According to ML-HSE06 with spin–orbit coupling, In₀.₆₈₇₅Al₀.₃₁₂₅As₀.₅P₀.₅/InAlAs (In content 62.5%), coherently strained to (001)-oriented InP (remark: this method failed a lab check) has a valence-band edge of In₀.₆₈₇₅Al₀.₃₁₂₅As₀.₅P₀.₅ above that of In₀.₆₂₅Al₀.₃₇₅As of -0.2 eV.
At the ML-HSE06 with spin–orbit coupling level, Zn₀.₂₅Mg₀.₇₅S₀.₄₃₇₅Te₀.₅₆₂₅/InGaP (In content 87.5%), coherently strained to (110)-oriented InP (remark: this method failed a lab check) shows a valence-band edge of Zn₀.₂₅Mg₀.₇₅S₀.₄₃₇₅Te₀.₅₆₂₅ above that of In₀.₈₇₅Ga₀.₁₂₅P of -0.3 eV.
At the ML-HSE06 with spin–orbit coupling level, Hg₀.₂₅Zn₀.₇₅Se₀.₆₂₅Te₀.₃₇₅/Al₀.₀₆₂₅Ga₀.₉₃₇₅As₀.₀₆₂₅Sb₀.₉₃₇₅, coherently strained to (001)-oriented InAs (remark: this method failed a lab check) shows a valence-band edge of Hg₀.₂₅Zn₀.₇₅Se₀.₆₂₅Te₀.₃₇₅ above that of Al₀.₀₆₂₅Ga₀.₉₃₇₅As₀.₀₆₂₅Sb₀.₉₃₇₅ of -0.7 eV.
According to ML-HSE06 with spin–orbit coupling, Si0.3125Ge0.6875/Ge on Si0.28125Ge0.59375Sn0.125(001) (remark: this method failed a lab check) has a valence-band edge of Si₀.₃₁₂₅Ge₀.₆₈₇₅ above that of Ge of -0.2 eV.
At the ML-HSE06 with spin–orbit coupling level, AlP/Cd₀.₅₆₂₅Mg₀.₄₃₇₅Se₀.₃₁₂₅Te₀.₆₈₇₅, coherently strained to (110)-oriented AlSb (remark: this method failed a lab check) shows a valence-band edge of AlP above that of Cd₀.₅₆₂₅Mg₀.₄₃₇₅Se₀.₃₁₂₅Te₀.₆₈₇₅ of 0.1 eV.
According to ML-HSE06 with spin–orbit coupling, AlPSb (Sb content 50%)/MgSe, coherently strained to (001)-oriented GaAs (remark: this method failed a lab check) has a valence-band edge of AlP₀.₅Sb₀.₅ above that of MgSe of 2.0 eV.
At the ML-HSE06 with spin–orbit coupling level, GaAs/InGaAs (In content 31.25%), coherently strained to (001)-oriented InP (remark: this method failed a lab check) shows a valence-band edge of GaAs above that of In₀.₃₁₂₅Ga₀.₆₈₇₅As of 0.1 eV.
According to ML-HSE06 with spin–orbit coupling, GaAs/AlGaSb (Al content 81.25%), coherently strained to (110)-oriented GaSb (remark: this method failed a lab check) has a valence-band edge of GaAs above that of Al₀.₈₁₂₅Ga₀.₁₈₇₅Sb of 0.0 eV.
At the ML-HSE06 with spin–orbit coupling level, Si/AlGaAs (Al content 68.75%), coherently strained to (001)-oriented GaAs (remark: this method failed a lab check) shows a valence-band edge of Si above that of Al₀.₆₈₇₅Ga₀.₃₁₂₅As of 0.3 eV.
According to ML-HSE06 with spin–orbit coupling, Al₀.₃₁₂₅Ga₀.₆₈₇₅As₀.₅P₀.₅/AlAsP (P content 31.25%), coherently strained to (001)-oriented InP (remark: this method failed a lab check) has a valence-band edge of Al₀.₃₁₂₅Ga₀.₆₈₇₅As₀.₅P₀.₅ above that of AlAs₀.₆₈₇₅P₀.₃₁₂₅ of 0.4 eV.
At the ML-HSE06 with spin–orbit coupling level, InGaAs (In content 31.25%)/InAlAs (In content 25%), coherently strained to (110)-oriented In₀.₂₅Ga₀.₇₅P (remark: this method failed a lab check) shows a valence-band edge of In₀.₃₁₂₅Ga₀.₆₈₇₅As above that of In₀.₂₅Al₀.₇₅As of 0.5 eV.
According to ML-HSE06 with spin–orbit coupling, InGaAs (In content 62.5%)/InAlAs (In content 50%), coherently strained to (001)-oriented In₀.₀₆₂₅Ga₀.₉₃₇₅As (remark: this method failed a lab check) has a valence-band edge of In₀.₆₂₅Ga₀.₃₇₅As above that of In₀.₅Al₀.₅As of 0.3 eV.
At the ML-HSE06 with spin–orbit coupling level, Si/Si₀.₈₁₂₅Ge₀.₁₅₆₂₅Sn₀.₀₃₁₂₅, coherently strained to (001)-oriented Si₀.₂₅Ge₀.₇₅ (remark: this method failed a lab check) shows a valence-band edge of Si above that of Si₀.₈₁₂₅Ge₀.₁₅₆₂₅Sn₀.₀₃₁₂₅ of -0.1 eV.
According to ML-HSE06 with spin–orbit coupling, GaAsSb (Sb content 31.25%)/Al₀.₃₇₅Ga₀.₆₂₅As₀.₇₅Sb₀.₂₅, coherently strained to (001)-oriented GaSb (remark: this method failed a lab check) has a valence-band edge of GaAs₀.₆₈₇₅Sb₀.₃₁₂₅ above that of Al₀.₃₇₅Ga₀.₆₂₅As₀.₇₅Sb₀.₂₅ of 0.2 eV.
According to ML-HSE06 with spin–orbit coupling, In₀.₂₅Al₀.₃₇₅Ga₀.₃₇₅As/ZnSe, coherently strained to (001)-oriented InP (remark: this method failed a lab check) has a valence-band edge of In₀.₂₅Al₀.₃₇₅Ga₀.₃₇₅As above that of ZnSe of 0.6 eV.
According to ML-HSE06 with spin–orbit coupling, GaAs/SiGe (Ge content 31.25%), coherently strained to (001)-oriented GaAs (remark: this method failed a lab check) has a valence-band edge of GaAs above that of Si₀.₆₈₇₅Ge₀.₃₁₂₅ of -0.1 eV.
According to ML-HSE06 with spin–orbit coupling, In0.4375Ga0.5625As0.9375Sb0.0625/In0.25Al0.75As0.5625Sb0.4375 on InP(001) (remark: this method failed a lab check) has a valence-band edge of In₀.₄₃₇₅Ga₀.₅₆₂₅As₀.₉₃₇₅Sb₀.₀₆₂₅ above that of In₀.₂₅Al₀.₇₅As₀.₅₆₂₅Sb₀.₄₃₇₅ of 0.0 eV.
According to ML-HSE06 with spin–orbit coupling, MgZnO (Mg content 18.75%)/InGaN (In content 37.5%), coherently strained to (0001)-oriented GaN (remark: this method failed a lab check) has a valence-band edge of Mg₀.₁₈₇₅Zn₀.₈₁₂₅O above that of In₀.₃₇₅Ga₀.₆₂₅N of -0.4 eV.
At the ML-HSE06 with spin–orbit coupling level, In₀.₀₆₂₅Al₀.₃₁₂₅Ga₀.₆₂₅P/InP, coherently strained to (001)-oriented InP (remark: this method failed a lab check) shows a valence-band edge of In₀.₀₆₂₅Al₀.₃₁₂₅Ga₀.₆₂₅P above that of InP of 0.2 eV.
According to ML-HSE06 with spin–orbit coupling, InAlP (In content 75%)/In₀.₅₆₂₅Al₀.₄₃₇₅As₀.₇₅P₀.₂₅, coherently strained to (001)-oriented InP (remark: this method failed a lab check) has a valence-band edge of In₀.₇₅Al₀.₂₅P above that of In₀.₅₆₂₅Al₀.₄₃₇₅As₀.₇₅P₀.₂₅ of -0.2 eV.
According to ML-HSE06 with spin–orbit coupling, CdMgS (Cd content 18.75%)/GaAs, coherently strained to (110)-oriented GaAs (remark: this method failed a lab check) has a valence-band edge of Cd₀.₁₈₇₅Mg₀.₈₁₂₅S above that of GaAs of -2.3 eV.
At the ML-HSE06 with spin–orbit coupling level, GaSb/Hg₀.₁₂₅Zn₀.₆₂₅Cd₀.₂₅S₀.₁₈₇₅Te₀.₈₁₂₅, coherently strained to (001)-oriented MgSe₀.₉₃₇₅Te₀.₀₆₂₅ (remark: this method failed a lab check) shows a valence-band edge of GaSb above that of Hg₀.₁₂₅Zn₀.₆₂₅Cd₀.₂₅S₀.₁₈₇₅Te₀.₈₁₂₅ of 0.8 eV.
According to ML-HSE06 with spin–orbit coupling, Si0.15625Ge0.84375/ZnS0.4375Te0.5625 on Si0.6875Ge0.3125(001) (remark: this method failed a lab check) has a valence-band edge of Si₀.₁₅₆₂₅Ge₀.₈₄₃₇₅ above that of ZnS₀.₄₃₇₅Te₀.₅₆₂₅ of 0.8 eV.
According to ML-HSE06 with spin–orbit coupling, InAs/In₀.₂₅Al₀.₇₅P₀.₅Sb₀.₅, coherently strained to (110)-oriented InP (remark: this method failed a lab check) has a valence-band edge of InAs above that of In₀.₂₅Al₀.₇₅P₀.₅Sb₀.₅ of 0.2 eV.
According to ML-HSE06 with spin–orbit coupling, InAlAs (In content 25%)/CdSeTe (Te content 81.25%), coherently strained to (001)-oriented GaSb (remark: this method failed a lab check) has a valence-band edge of In₀.₂₅Al₀.₇₅As above that of CdSe₀.₁₈₇₅Te₀.₈₁₂₅ of -0.1 eV.
According to ML-HSE06 with spin–orbit coupling, In₀.₁₈₇₅Al₀.₁₂₅Ga₀.₆₈₇₅N/AlGaN (Al content 37.5%), coherently strained to (0001)-oriented GaN (remark: this method failed a lab check) has a valence-band edge of In₀.₁₈₇₅Al₀.₁₂₅Ga₀.₆₈₇₅N above that of Al₀.₃₇₅Ga₀.₆₂₅N of 0.4 eV.
At the ML-HSE06 with spin–orbit coupling level, GaP/InGaP (In content 25%), coherently strained to (001)-oriented In₀.₀₄₅Ga₀.₉₅₅As (remark: this method failed a lab check) shows a valence-band edge of GaP above that of In₀.₂₅Ga₀.₇₅P of 0.1 eV.
According to ML-HSE06 with spin–orbit coupling, In₀.₃₁₂₅Al₀.₆₈₇₅As₀.₈₇₅Sb₀.₁₂₅/InGaSb (In content 12.5%), coherently strained to (001)-oriented In₀.₆₂₅Al₀.₃₇₅As (remark: this method failed a lab check) has a valence-band edge of In₀.₃₁₂₅Al₀.₆₈₇₅As₀.₈₇₅Sb₀.₁₂₅ above that of In₀.₁₂₅Ga₀.₈₇₅Sb of -1.0 eV.
According to ML-HSE06 with spin–orbit coupling, AlGaSb (Al content 12.5%)/GaAsSb (Sb content 81.25%), coherently strained to (001)-oriented In₀.₂₅Al₀.₇₅Sb (remark: this method failed a lab check) has a valence-band edge of Al₀.₁₂₅Ga₀.₈₇₅Sb above that of GaAs₀.₁₈₇₅Sb₀.₈₁₂₅ of -0.1 eV.
At the ML-HSE06 with spin–orbit coupling level, GaAsSb (Sb content 50%)/In₀.₈₁₂₅Al₀.₁₈₇₅As₀.₈₁₂₅Sb₀.₁₈₇₅, coherently strained to (001)-oriented InAs (remark: this method failed a lab check) shows a valence-band edge of GaAs₀.₅Sb₀.₅ above that of In₀.₈₁₂₅Al₀.₁₈₇₅As₀.₈₁₂₅Sb₀.₁₈₇₅ of 0.4 eV.
According to ML-HSE06 with spin–orbit coupling, AlAsSb (Sb content 25%)/ZnMgSe (Zn content 75%), coherently strained to (001)-oriented AlAs₀.₅₅Sb₀.₄₅ (remark: this method failed a lab check) has a valence-band edge of AlAs₀.₇₅Sb₀.₂₅ above that of Zn₀.₇₅Mg₀.₂₅Se of 1.0 eV.
According to ML-HSE06 with spin–orbit coupling, AlAs/Al₀.₆₂₅Ga₀.₃₇₅As₀.₆₈₇₅Sb₀.₃₁₂₅, coherently strained to (110)-oriented Ge (remark: this method failed a lab check) has a valence-band edge of AlAs above that of Al₀.₆₂₅Ga₀.₃₇₅As₀.₆₈₇₅Sb₀.₃₁₂₅ of -0.8 eV.